Neural-network predictions for possibly hypothetical materials (not calculations).

Calculations on Fm-3m Ag(100) on P63/mmc WSe2(0001) with ML-r2SCAN+rVV10 (remark: this method failed a lab check) yield an interfacial work of separation of 0.69 J/m².
With ML-r2SCAN+rVV10, we obtain for VNO$_{4}$ [P$\bar{3}$1c] a m$_{h}$* of 3.4 m₀.
With ML-DFT-r2SCAN, we obtain for amorphous aluminum zirconium hafnium oxynitride (Al$_{0.51}$Zr$_{0.26}$Hf$_{0.23}$O$_{1.52}$N$_{0.15}$) (remark: a learned potential made the glass) a dielectric constant κ (static) of 15.5.
With ML-r2SCAN+rVV10, we obtain for C$_{14}$H$_{12}$Co$_{3}$N$_{2}$O$_{12}$ [P$\bar{1}$] a m$_{h}$* of 21.6 m₀.